triclinic Bi3PaO7 (P-1), (110) slab by ML-DFT (r2SCAN) => ionization energy 5.04 eV